Estimates for ideal, clean interfaces

According to estimated r2SCAN+rVV10, Cmce CoGe₂(111) covered by P6₃/mmc Be(0001) has a work of separation of 2.38 J/m². According to estimated r2SCAN+rVV10, Pnma Ir₃Si₄(100) covered by Pm-3m TiRe(111) has a work of separation of 5.18 J/m². According to estimated r2SCAN+rVV10, Fd-3m Fe3O4(100) on Fm-3m HoAs(100) has a work of separation of 1.98 J/m². At the estimated r2SCAN+rVV10 level, Pm-3m TbMg(100) on I4/mmm Ba2SnO4(001) (remark: this method failed a lab check: work of separation) shows a work of separation of 1.74 J/m². At the estimated r2SCAN+rVV10 level, R-3m As(0001) covered by Pm-3m ScRh₃(100) shows a work of separation of 2.73 J/m². At the estimated r2SCAN+rVV10 level, P4/mmm FePt(101) covered by Cmce CoGe₂(110) shows a work of separation of 3.11 J/m². At the estimated r2SCAN+rVV10 level, F-43m CdTe(110) on R-3m RbDyO2(10-11) shows a work of separation of 0.7 J/m². At the estimated r2SCAN+rVV10 level, P4₂/mnm NiF₂(110) covered by Pm-3m FeRh(110) (remark: this method failed a lab check: work of separation) shows a work of separation of 0.94 J/m². At the estimated r2SCAN+rVV10 level, F-43m CdS(110) covered by P4₂/mnm GeO₂(110) shows a work of separation of 0.39 J/m². At the estimated r2SCAN+rVV10 level, TiN(001) on B-ended TaB2(0001) (aluminium diboride structure) (remark: this method has passed no lab check, and failed one on pairs that react) shows a work of separation of 1.99 J/m². According to estimated r2SCAN+rVV10, R3c BiAlO₃(11-20) covered by P2₁/c Sr₂B₂O₅(001) has a work of separation of 1.39 J/m². According to estimated r2SCAN+rVV10, Fm-3m ScB₁₂(110) covered by P6₃/mmc NiSb(10-10) has a work of separation of 1.66 J/m².